Ti₃Nb on amorphous HfO₂; ML-r2SCAN meta-GGA (remark: a learned potential made the glass; this method failed a lab check); effective workfunction Φ_eff: 3.6 eV